Estimated by a model fitted to DFT

monoclinic HfO2 (P21/c), Ba on Hf's site next to a vacancy of Hf | estimated HSE06 | pairing energy (energy cost of separating the pair) for Ba_Hf²⁻ + V_Hf⁴⁻ ⇌ (Ba_Hf–V_Hf)⁶⁻ -0.52 eV